Learned estimates of DFT results for known or invented materials (not calculations):

ML-r²SCAN run on Mg2AgIn3 in #123 finished: Ranganathan–Ostoja-Starzewski anisotropy index = 0.85
ML-r²SCAN run on Sr3CaZn8Cu4 in #63 (remark: probably metallic, and in good metals electrons carry most of the heat) finished: minimum phonon thermal conductivity = 0.585 W m⁻¹ K⁻¹
ML-r²SCAN run on La2Mg2Ni15 in #166 finished: atomisation energy per atom = 4.43 eV/atom
ML-r²SCAN run on CeY3N4 in #221 finished: real part of the dielectric function at 633 nm = 5.0
ML-r2SCAN + SOC run on Na4Li2Ca3F12 in #12 finished: valence-band spin-splitting coefficient α = 0.0000 eV Å
ML-r2SCAN+rVV10 run on KGdPo2 in #166 finished: ΔE to next CB (same spin) = 0.13 eV
ML-r2SCAN+rVV10 run on SrLa2Mg2Te6 in Pmn21 finished: valence-band separation E_v1 − E_v2 = 0.069 eV
ML-r²SCAN run on La2Zn2Ge3 in #63 finished: real part of the dielectric function at 633 nm = 1.3
ML-r²SCAN run on Ti8Mn4Al11Zn in #44 finished: imaginary part of the dielectric function at 633 nm = 22.8
ML-r2SCAN+rVV10 run on CrB-type TaB (010) on top of tetragonal Sn (100) finished: work function of TaB minus that of Sn = 0.27 eV
ML-r²SCAN run on W4Tc3 in #139 finished: absorptive part of the interband relative permittivity at 1.25 eV = 34.7
ML-r²SCAN run on Ca2Pd3Bi in #166 finished: imaginary part of the dielectric function at 633 nm = 12.3
ML-r2SCAN+U run on MnVF4 in #14 finished: Weiss temperature θ_W = -77 K
ML-HSE06 + SOC run on GaAs/In0.75Ga0.25As0.3125P0.6875, strained to InP (110) finished: predicted bandgap of In0.75Ga0.25As0.3125P0.6875 = 1.08 eV
ML-r2SCAN+U run on La2Mn2O7 in #227, at T = 300 K finished: median lifetime of heat-carrying phonons = 9.9 ps
ML-r²SCAN run on ScHfNiRh in #216 finished: bulk modulus −V(∂P/∂V) = 153 GPa
ML-r²SCAN run on CuGaOTe in #129 finished: reflectivity (450 nm) = 35.2 %
ML-r²SCAN run on WRhB3 in #63 finished: reflectivity (633 nm) = 57.1 %
ML-r2SCAN+rVV10 run on MgZnTe2 in #26 finished: m*_DOS (electrons) = 0.173 m_0
ML-r2SCAN+rVV10 run on BaMo6S11O3 in #9, at T = 300 K finished: 100 × κ_C/(κ_P + κ_C) = 7.3
ML-r²SCAN run on Gd4PdSb in #11 finished: density of states at the Fermi energy = 0.642 per eV per atom
ML-r²SCAN run on AgWO4 in #14 finished: lattice vibrational free energy at 1000 K = -245 meV atom⁻¹
ML-r²SCAN run on Pb3ZrMn2O9 in #25 finished: elastic constant C12 = 83 GPa
ML-r²SCAN run on Y3Pt4Ge4 in #71 finished: real part of the dielectric function at 633 nm = 3.5
ML-r²SCAN run on Ta2Mo13 in #225 finished: elastic constant C44 = 104.2 GPa
ML-r²SCAN run on Ni2BeO3 in #44 finished: effective hole mass along the crystallographic c axis = 2.59 m_0
ML-r²SCAN run on Cu6Pt2Zr in #189 finished: reflectivity (450 nm) = 55.1 %
ML-r2SCAN+rVV10 run on PrSeCl in Pnma, at 300 K finished: wavenumber below which vibrational modes carry 50% of the heat current = 57.0 cm^-1
ML-r²SCAN run on CuTi4Te8 in P3m1 finished: absolute spin polarisation at the Fermi level = 22.2 %
ML-r2SCAN shifted to the HSE06 gap run on RbAcSiO4 in #11 finished: ν_d = 57.4
ML-r²SCAN run on Sr2GeO4 (001) surface in #139 finished: predicted band gap at the surface = 3.26 eV
ML-r²SCAN run on Ni9IrZn2 in P4/mmm finished: spin polarization at the Fermi level = -52 %